ML estimates for known or invented materials (not calculations).

amorphous GeSrAlO<sub>x</sub>N<sub>y</sub> (Ge:Sr:Al = 76:12:12, O:N = 85:15) by ML-r2SCAN+rVV10 (remark: a learned potential made the glass) -> average cation CN 4.6
CaReAl3 (P21/m) by ML-r²SCAN -> ω<sub>p</sub>,max 3.3 eV
Ir<sub>5</sub>Pd<sub>5</sub>Dy<sub>2</sub> (#12) by ML-r²SCAN -> abs. cross section per particle volume (small sphere in water, 700–1350 nm) 3.4 μm²/μm³
AgNi<sub>4</sub>Fe<sub>3</sub> (#229) by ML-r²SCAN -> largest local moment 3.1 Bohr magnetons
Sn<sub>3</sub>Hf<sub>5</sub>O (#193) by ML-r²SCAN -> mean atomic volume 19 Å3/atom
AlRhU (#189) by ML-GGA-PBEsol -> Fermi-level spin polarization magnitude 4 %
CuKPS<sub>3</sub> (#1) by ML-r2SCAN+rVV10 -> cohesive energy (E<sub>coh</sub>) 3.7 eV/atom
Co<sub>4</sub>GaTh<sub>3</sub>Ge<sub>4</sub> (#73) by ML-r²SCAN -> E<sub>coh</sub> (SOC) 5.0 eV/atom
Ga<sub>3</sub>Rh<sub>2</sub>AgSc<sub>3</sub> (#189) by ML-r²SCAN -> imaginary part of the interband dielectric function at 0.75 eV 45
Ir<sub>3</sub>UB<sub>2</sub> (#191) by ML-r²SCAN -> max. atomic-sphere spin moment m<sub>s</sub> 2.1 Bohr magnetons
Ba<sub>3</sub>Si<sub>2</sub>Cl<sub>2</sub> (#51) by ML-r2SCAN+rVV10 -> daylight transmission at 10 nm thickness 53 %
PdMg2Al6 (Immm) by ML-r²SCAN -> spectral reflectance R(λ) at 450 nm 70 %
Ni<sub>3</sub>P (110)/GdAlO<sub>3</sub> (100) interface by ML-r2SCAN+rVV10 -> shortest nearest-neighbor distance across the interface 1.9 Å
MnCsH<sub>3</sub> (#194) by ML-r²SCAN -> electron effective mass in the ab plane 1.7 m_e
Ba<sub>2</sub>As<sub>2</sub>O<sub>5</sub> (#14) by ML-r²SCAN -> cohesive energy (E<sub>coh</sub>) 4.9 eV/atom
ScZnB5O10 (P21/c) by ML-r²SCAN -> non-SOC r2SCAN band gap 5.2 eV